Machine-learning estimates, not calculations

Crystal  Method  Remark  W_sep [J/m²]
cubic Mg2Sn(110) covered by cubic LaMg(110)  estimated r2SCAN+rVV10  this method failed a lab check: work of separation  1.54
cubic ZrMo2(110) covered by L12 NbRh3(110)  estimated r2SCAN+rVV10  -  5.78
rhombohedral NaRhO2(10-14) covered by cubic PbS(111)  estimated r2SCAN+rVV10  -  0.61
cubic CeO2(111) covered by B2 HoHg(110)  estimated r2SCAN+rVV10  this method failed a lab check: work of separation  2.26
tetragonal CuGaSe2(101) covered by hexagonal close-packed Os(10-10)  estimated r2SCAN+rVV10  this method failed a lab check: work of separation  2.11
cubic FeSi(100) covered by orthorhombic V3B4(112)  estimated r2SCAN+rVV10  this method failed a lab check: work of separation  4.32
Ti(0001) on V-ended V2AlC(0001) (211 MAX structure)  estimated r2SCAN+rVV10  this method has passed no lab check, and failed one on pairs that react  5
L12 NbRh3(100) covered by cubic Laves phase YRh2(111)  estimated r2SCAN+rVV10  -  4.05